Estimates, from a fitted model

The tabulated ML-estimated second-order elastic constant C44 of NbGe3 is 76 GPa.
The tabulated ML-estimated band-gap energy of Mn12P2S3O26 is 4.44 eV.
The tabulated ML-estimated lattice constant a of Tb2Be2SiO7 (P-421m) is 7.79 Angstrom.
The tabulated ML-estimated band-gap energy of CdAg2Se2 is 0.92 eV.
The tabulated ML-estimated lattice constant a of Fe0.3Co0.7Sb2O4 (P4_2/mbc, No. 135) is 9.35 Angstrom.
The tabulated ML-estimated rigidity modulus of ScAgF4 is 30 GPa.
The tabulated ML-estimated volume per atom of Tm10RbC4I18 is 34.0 Å³.
The tabulated ML-estimated band-gap energy of WMgN2O is 3.16 eV.